Rough figures, taken from calculations and perturbed at random

approximate DFT-HSE06 gives C on the Si site complexed with a substitutional Al impurity at the Si site in β-SiC (remark: Al_Si(0) may not be converged) a pair binding energy for neutral defects (> 0 is attractive) of 0.36 eV.
approximate DFT-HSE06 gives a substitutional Sr impurity at the Hf site complexed with a substitutional Sn impurity at the Hf site in monoclinic HfO$_{2}$ [P2$_{1}$/c, No. 14] (remark: the host may rearrange around Sn_Hf–Sr_Hf(0); the host may rearrange around Sr_Hf(0)) a pair binding energy for neutral defects (> 0 is attractive) of 0.51 eV.
approximate DFT-HSE06 gives B on Si's site next to a vacancy of Si in zinc-blende SiGe [F-43m] (an ordered alloy) (remark: B_Si–v_Si(+1) can rearrange into a lower defect; B_Si–v_Si can rearrange into a lower defect; B_Si(-1) can rearrange into a lower defect) a pair binding energy for $\mathrm{B_{Si}}$[-1] + $\mathrm{Va_{Si}}$[+1] + h⁺ ⇌ ($\mathrm{B_{Si}}$–$\mathrm{Va_{Si}}$)[+1] (> 0 is attractive) of 0.29 eV.
approximate DFT-HSE06 predicts that a substitutional S impurity at the N site complexed with a substitutional Fe impurity at the Ga site in wurtzite GaN has a pair binding energy for $\mathrm{Fe_{Ga}}$[0] + $\mathrm{S_{N}}$[+1] ⇌ ($\mathrm{Fe_{Ga}}$–$\mathrm{S_{N}}$)[+1] (> 0 is attractive) of -0.5 eV.